| formula | symmetry | method | N(E_F) [per eV per atom] |
|---|---|---|---|
| Ca2Sc2Sn2O | I4/mmm | ML-r2SCAN+rVV10 | 0.088 |
| tetragonal InIr2Ni5 | I4/mmm | ML-r2SCAN meta-GGA | 0.98 |